Estimates from a network trained on simulations for real and hypothetical materials (not calculations).

Task: estimate the ML-HSE06 with spin–orbit coupling result for the interface of Al0.5In0.5P with GaP, pseudomorphic on GaAs(001) (remark: this method failed a lab check).
Answer: conduction band discontinuity ΔEc (positive if higher in GaP) -0.11 eV

Task: estimate the ML-r2SCAN+rVV10 with HSE06 band edges result for monolayer h-BN in contact with Co(0001) (remark: this method failed a lab check).
Answer: n-type Schottky barrier 2.11 eV

Q: What does ML-r2SCAN give for PdRh2Si3 in Pnma?
A: The predicted band gap Eg is 0.00 eV.

Task: estimate the ML-r2SCAN+rVV10 result for amorphous Sb83Zn14Hf3 oxide (remark: a learned potential made the glass).
Answer: per-atom formation energy -1.54 eV per atom

Q: What does ML-HSE06 give for Ti2ThBa3O9 in P-3m1?
A: The predicted band gap Eg is 3.90 eV.

Q: What does ML-HSE06 with spin–orbit coupling give for GaSb/In0.25Al0.75As0.1875Sb0.8125 on GaSb(001) (remark: this method failed a lab check)?
A: The conduction band discontinuity ΔEc (positive if higher in In0.25Al0.75As0.1875Sb0.8125) is 0.44 eV.

Q: What does ML-r2SCAN give for the (0 1 0) surface of CaSi2O5 in Cmcm?
A: The E_vac − E_VBM is 6.52 eV.

Task: estimate the ML-r2SCAN+rVV10 result for Ti3HfS6 in R-3.
Answer: predicted band gap Eg 0.00 eV

Task: estimate the ML-r2SCAN+rVV10 result for SnGeTe4 in Cmc2_1.
Answer: isotope-pure κph at T = 300 K, averaged over directions (BTE, r2SCAN) 1.40 W/m·K

Q: What does ML-r2SCAN give for the a-SiO2/a-HfO2 heterostructure with a ternary oxide interlayer of 50 cation% Ra and 50 cation% Sc (remark: a learned potential made the glass; this method failed a lab check; the HfO2 is largely crystalline)?
A: The Vth change is -0.701 V.

Task: estimate the ML-r2SCAN with HSE06 band edges result for Er_Si in Ag2SiGeS4 in Pmn2_1 (at the allowed chemical potentials that minimize its formation energy) (remark: further charges may be stable).
Answer: energy of defect formation with the Fermi level at the gap centre 1.21 eV

Task: estimate the ML-r2SCAN with HSE06 band edges result for an Ag3Sn/GaN(0001) stack (remark: this method failed a lab check).
Answer: n-type Schottky barrier 0.79 eV

Q: What does ML-r2SCAN give for W5Si3 on Si(001), with segregated Pt?
A: The specific interfacial energy is 1.10 J/m2.

Q: What does ML-HSE06 give for the (21-31) surface of ScAl3B4O12 in R32 (from the bulk band edges)?
A: The E_vac − E_VBM is 8.78 eV.

Q: What does ML-r2SCAN+U give for TiGa2CoO6 in R3?
A: The B0 is 209 GPa.

Task: estimate the ML-HSE06 result for NbAlLa2O4N2 in I4/mmm.
Answer: formation enthalpy -2.62 eV per atom

Q: What does ML-r2SCAN+rVV10 with HSE06 band edges give for cubic InAs(110) covered by fcc Au(100) (remark: this method failed a lab check)?
A: The n-type Schottky barrier is -0.28 eV.

Task: estimate the ML model of a dielectric-dependent hybrid with spin–orbit coupling result for the interface of β-Ga2O3 with β-In0.5Al0.5GaO3, pseudomorphic on β-Al0.5In0.25Ga1.25O3(010) (remark: this method failed a lab check).
Answer: valence band discontinuity ΔEv (positive if higher in β-Ga2O3) -0.21 eV

Q: What does ML-r2SCAN give for Ti4Ba4O11 in P4/mmm?
A: The formation enthalpy is -3.30 eV per atom.

Q: What does ML-HSE06 give for Pt on Cu's site in CuZn2GaTe4 in I-42m (remark: further charges may be stable)?
A: The (1+/0) level relative to the valence band maximum is 0.31 eV.

Task: estimate the ML-HSE06 result for amorphous Al15Sb6Te79 (at.%) (remark: a learned potential made the glass).
Answer: predicted Eg excluding tail states 1.29 eV

Task: estimate the ML-r2SCAN+rVV10 result for amorphous Al55Si24Ge21 oxide (remark: a learned potential made the glass).
Answer: mass per unit volume 3.20 g/cc

Q: What does ML-r2SCAN with HSE06's shift give for amorphous MgO–Ta2O5 (66.7 mol% MgO, 33.3 mol% Ta2O5) (remark: a learned potential made the glass; this method failed a lab check)?
A: The predicted Tauc-plot optical bandgap is 4.94 eV.

Q: What does ML-HSE06 with spin–orbit coupling give for the interface of In0.1875Ga0.8125As0.375P0.625 with GaP0.625As0.375, pseudomorphic on GaAs(001) (remark: this method failed a lab check)?
A: The conduction band discontinuity ΔEc (positive if higher in GaAs0.375P0.625) is 0.06 eV.